crystal, space group, theory, result
Zr2P2Te, No. 129, ML-r2SCAN+rVV10, volume 22 Å3/atom
V6WO10S4, No. 146, ML-r2SCAN+rVV10, magnitude of the spin polarization at the Fermi level 87 %